Estimates from a network trained on simulations for known or invented materials:

[ML-DFT-r2SCAN] Ba3Hf2Zr7Zn5 in I-4m2: average imaginary part of the interband relative permittivity (800–2500 nm) = 38.7
[ML-DFT-r2SCAN] Sc6PtAs2 in P-62m: average imaginary part of the interband relative permittivity (800–2500 nm) = 27.5
[ML-DFT-r2SCAN] BaMn4Ga6 in P-6m2: average imaginary part of the interband relative permittivity (800–2500 nm) = 48.4
[ML-DFT-r2SCAN] LaMgZnCo in F-43m: average imaginary part of the interband relative permittivity (800–2500 nm) = 43.5
[ML-DFT-r2SCAN] Sr4Zn6Co4Cu3 in I-43m: average imaginary part of the interband relative permittivity (800–2500 nm) = 40.4
[ML-DFT-r2SCAN] SrSc2Zn in R-3m: average imaginary part of the interband relative permittivity (800–2500 nm) = 31.5
[ML-DFT-r2SCAN] Gd2MgSn2 in P4/mbm: average imaginary part of the interband relative permittivity (800–2500 nm) = 19.2
[ML-DFT-r2SCAN] Sr9Mg8Zn2Ag4Pd4 in P4/nmm: average imaginary part of the interband relative permittivity (800–2500 nm) = 36.9